Surrogate-model predictions

Fm-3m Pt(111)/I4/mmm La2BiO2(101) stack by surrogate r2SCAN+rVV10 → work of separation 2.43 J m⁻²